Estimated by a model fitted to DFT

[estimated HSE06] diamond cubic Si (Fd-3m), Au on the Si site next to a Cu interstitial: binding energy (Fermi level at the conduction band's bottom) = 1.16 eV
[ML-HSE06] monoclinic HfO2, extra, interstitial copper atom next to an extra, interstitial hydrogen atom: binding energy (positive if they attract) (Cu_i(+2) + H_i(+1) → Cu_i–H_i(+3)) = -0.32 eV
[surrogate HSE06] alpha-quartz SiO2 (P3221), Sc-on-Si substitution immediately neighbouring one Mg atom in place of a host Si atom: complex binding energy for total charge -1 = 1.7 eV
[ML-predicted HSE06] sapphire (Al2O3), C on O's site next to Li on Al's site (remark: shallow levels aren't counted): CBM-referenced depth of ε(+5/+4) = 7.72 eV
[estimated r2SCAN] SiC (F-43m), migration of interstitial titanium, 3C, charge 0: diffusion barrier = 2.32 eV
[ML-HSE06] HfZrO4 (Pc), Be-on-Zr substitution and a vacancy left by a missing Hf atom on neighbouring sites, an ordered alloy (remark: shallow levels aren't counted): -2/-3 level below the conduction band minimum = 3.55 eV
[ML-HSE06] wurtzite GaN (P63mc), niobium in place of one gallium atom next to phosphorus at a gallium site (remark: shallow levels aren't counted): ε(+4/+3) − E_V = 1.16 eV
[ML-HSE06] quartz-type GeO2, 1NN complex of a single Y atom replacing Ge with Zn at a site normally held by Ge (remark: shallow levels aren't counted): -2/-3 charge-state transition energy above the VBM = 3.96 eV
[surrogate r2SCAN] β-Ga2O3, Mo on the Ga site paired with a Ga vacancy carrying total charge -3: long-range migration barrier = 2.43 eV
[ML-r2SCAN] TiSi2, Au(Ti) diffusing via V(Ti), C54: long-range migration barrier = 4.7 eV
[estimated HSE06] wurtzite AlN, Si at a site normally held by N immediately neighbouring a single Ga atom replacing Al: binding energy (attraction positive) for Ga_Al(0) + Si_N(0) → Ga_Al–Si_N(0) = 0.33 eV
[surrogate r2SCAN] ZrO2, Ga on interstitial sites in charge state -1, tetragonal: hopping barrier for long-range diffusion = 1.25 eV